Estimated by a model fitted to DFT

ML-estimated DFT (r2SCAN) run on ZnO (P63mc), Mo migration by the interstitial mechanism, wurtzite, charge +3 finished: migration barrier = 1.21 eV
ML-predicted hybrid DFT (HSE06) run on 4H-silicon carbide (P63mc, hexagonal), Ta_{i} migration, 3+ charge state finished: migration barrier = 2.44 eV